{"compound": "Ca3Cu3Zn", "space_group": "C2/m", "method": "ML-r²SCAN", "C12 [GPa]": 34}